## Mg3Zn2InCu7Se10 (No. 9)
ML-r2SCAN+rVV10 results
estimated least direct gap with spin-orbit coupling: 0.38 eV

## Rb3Sc2IrO6 (C2/m)
ML-DFT-r2SCAN results
estimated least direct gap with spin-orbit coupling: 2.42 eV

## Bi3AlSe6 (No. 139)
ML-DFT-HSE06 results
estimated least direct gap with spin-orbit coupling: 0.61 eV

## Ag3BiTe3 (No. 148)
ML-DFT-HSE06 results
estimated least direct gap with spin-orbit coupling: 0.81 eV

## Na3Zn2PaO6 (P-3m1)
ML-DFT-HSE06 results
estimated least direct gap with spin-orbit coupling: 4.13 eV

## BaIn2Te2Po2 (No. 66)
ML-r2SCAN+rVV10 results
estimated least direct gap with spin-orbit coupling: 0.85 eV

## RbKIn2Te4 (No. 97)
ML-DFT-HSE06 results
estimated least direct gap with spin-orbit coupling: 2.00 eV

## Sc(TeO3)Cl (Pnma)
ML-DFT-r2SCAN results
estimated least direct gap with spin-orbit coupling: 4.27 eV

## Hf3TlAsSeO12 (P-1)
ML-DFT-r2SCAN results
estimated least direct gap with spin-orbit coupling: 3.66 eV

## Ca2I3Br (P-3m1)
ML-r2SCAN+rVV10 results
estimated least direct gap with spin-orbit coupling: 4.05 eV

## AgAlSnO4 (I-4)
ML-DFT-HSE06 results
estimated least direct gap with spin-orbit coupling: 2.78 eV

## Ba3Hf2O7 (No. 139)
ML-DFT-r2SCAN results
estimated least direct gap with spin-orbit coupling: 4.25 eV

## Ca3Y7Ga11Pb7O44 (No. 15)
ML-DFT-HSE06 results
estimated least direct gap with spin-orbit coupling: 2.83 eV

## CsTlMg2I6 (R3)
ML-r2SCAN+rVV10 results
estimated least direct gap with spin-orbit coupling: 3.25 eV

## MgLa2Te4 (No. 63)
ML-r2SCAN+rVV10 results
estimated least direct gap with spin-orbit coupling: 1.17 eV

## Na5RhTi2Se8 (No. 12)
ML-r2SCAN+rVV10 results
estimated least direct gap with spin-orbit coupling: 0.79 eV

## Pa2Ag2Se3S3 (No. 88)
ML-DFT-HSE06 results
estimated least direct gap with spin-orbit coupling: 1.33 eV

## ReSi3P3 (Pm)
ML-GW (G₀W₀@r2SCAN) results
estimated least direct gap with spin-orbit coupling: 1.33 eV

## Rb2CuScCl6 (No. 225)
ML-r2SCAN+rVV10 results
estimated least direct gap with spin-orbit coupling: 2.16 eV

## Na2SrCaAs2 (No. 115)
ML-DFT-HSE06 results
estimated least direct gap with spin-orbit coupling: 1.86 eV

## MgSbS2Br (No. 2)
ML-r2SCAN+rVV10 results
estimated least direct gap with spin-orbit coupling: 2.29 eV

## MnAlTe2 (No. 2)
ML-DFT-HSE06 results
estimated least direct gap with spin-orbit coupling: 1.33 eV

## HfSnTe3 (No. 62)
ML-r2SCAN+rVV10 results
estimated least direct gap with spin-orbit coupling: 0.41 eV

## RaSi2Bi2Te7S (No. 164)
ML-r2SCAN+rVV10 results
estimated least direct gap with spin-orbit coupling: 0.52 eV

## Ca3Y2UP6 (C2/m)
ML-r2SCAN+rVV10 results
estimated least direct gap with spin-orbit coupling: 0.85 eV

## Sr2LaBiO6 (No. 148)
ML-DFT-r2SCAN results
estimated least direct gap with spin-orbit coupling: 3.06 eV

## NaCsSrCl6 (P-31c)
ML-r2SCAN+rVV10 results
estimated least direct gap with spin-orbit coupling: 3.35 eV

## LiSb2O4(PO4) (No. 2)
ML-DFT-HSE06 results
estimated least direct gap with spin-orbit coupling: 4.15 eV

## Ac2TeSe2 (No. 164)
ML-r2SCAN+rVV10 results
estimated least direct gap with spin-orbit coupling: 2.49 eV

## Li2W4O13 (No. 101)
ML-DFT-r2SCAN results
estimated least direct gap with spin-orbit coupling: 1.84 eV

## Na4LiF5 (No. 166)
ML-r2SCAN+rVV10 results
estimated least direct gap with spin-orbit coupling: 7.29 eV

## Ca2OsH6 (No. 225)
ML-DFT-HSE06 results
estimated least direct gap with spin-orbit coupling: 3.89 eV